Estimates from a network trained on simulations for known or invented materials:

| compound | symmetry | functional | surface energy [J/m²] |
|---|---|---|---|
| MnFr3O4 (130) | Imm2 | ML-r2SCAN+U | 0.26 |
| MgTeN2O8 (20-1) | P1 | ML-r2SCAN | 0.27 |
| Ga7ZnAu4 (211) | P-43m | ML-r2SCAN | 0.80 |
| W23AgN48 (10-1) | C2 | ML-r2SCAN | 1.36 |
| C10H7NS (001) | P-1 | ML-r2SCAN | 0.04 |
| BiNa2SbTe4 (010) | Cm | ML-r2SCAN | 0.33 |
| Al2InN3 (100) | Cc | ML-r2SCAN | 2.20 |
| CrInTeO6 (10-10) | P321 | ML-r2SCAN | 1.53 |